Estimated by a model fitted to DFT

According to ML-estimated r2SCAN+rVV10, hexagonal TiB2(10-12)/half-Heusler YNiSb(110) (remark: this method failed a lab check: work of separation) has an ideal work of separation of 3.1 J m⁻².

According to ML-estimated r2SCAN+rVV10, P63/mmc La(0001) on Pm-3m TmIn3(100) has an ideal work of separation of 2.3 J m⁻².